Approximate values from a learned model for real and hypothetical materials (not calculations)

ML-HSE06+SOC run on junction between Al0.1875In0.8125P and Al0.25In0.75As on a (001) InP substrate (remark: this method failed a lab check) finished: electron barrier from In0.8125Al0.1875P into In0.75Al0.25As = -0.37 eV
ML-HSE06 run on NaMnO(VO4) (space group P-1, #2) finished: estimated VBM–CBM gap = 2.69 eV
ML-r2SCAN+rVV10 run on Cs3CeHo2Te6 (space group C2/m), Ce and Ho on each other's sites, charge: 0 finished: ΔE for site exchange of a nearby atom pair = -0.02 eV
ML-r2SCAN+rVV10 run on amorphous Al60Sc40 oxide (remark: a learned potential made the glass) finished: formation energy E_f = -3.46 eV/atom
ML-RPBE run on Al3Te4 (space group I-43m, #217), (310) surface finished: DFT (RPBE) adsorption energy for O* = -1.10 eV
ML-r2SCAN run on Zn2LaPd (space group P4/mmm, #123) finished: estimated VBM–CBM gap = 0.00 eV
ML-r2SCAN run on BaSc4Nb2Ga2O12 (space group Cc, #9) finished: estimated VBM–CBM gap = 1.28 eV
ML-r2SCAN+rVV10 run on melt-quenched amorphous (HfO2)0.611(ZrO2)0.278(Al2O3)0.111 (remark: a learned potential made the glass) finished: volumetric mass density = 7.49 g/cm³
ML-QSGW run on B4Pb5Se11 (space group C2/m) finished: estimated VBM–CBM gap = 2.27 eV
ML-r2SCAN+rVV10 with HSE06 band edges run on K2MgH4(001)/AlSb(111)A heterojunction, fit 4 finished: hole barrier from K2MgH4 into AlSb = -2.35 eV
ML-r2SCAN with HSE06's shift run on amorphous Ga44Te56 (remark: a learned potential made the glass; this method failed a lab check) finished: estimated Tauc gap = 1.04 eV
an ML model of the study of a defect (r2SCAN, against HSE06's band edges) run on Cd2Ta2O7 (space group Fd-3m), interstitial H (remark: further charges may be stable) finished: defect formation energy (DFE) with EF at the center of the band gap, under defect-favoring growth conditions = -0.26 eV
ML-r2SCAN+U run on Tl4V3In2F15 (space group Pmmm, #47) finished: shear elastic modulus = 14.6 GPa
ML-r2SCANh run on Na3Y(BO3)2 (space group P21/c, #14) finished: heat of formation = -2.72 eV/atom
ML-HSE06+SOC run on junction between In0.3125Al0.125Ga0.5625As and Al0.5In0.5As on a (001) In0.75Al0.25As substrate (remark: this method failed a lab check) finished: electron barrier from In0.3125Al0.125Ga0.5625As into In0.5Al0.5As = 0.36 eV
ML-HSE06 run on melt-quenched amorphous (SiO2)0.883(Ta2O5)0.117 (remark: a learned potential made the glass) finished: estimated band gap including tail states = 5.49 eV